Values estimated by a neural network for real and hypothetical materials (not calculations).

Task: estimate the ML-DD-RSH-CAM result for a P-for-Se substitution in AgCdInSe3 [Cm] (remark: further charges may be stable).
Answer: acceptor ionization energy (0/-1) 0.44 eV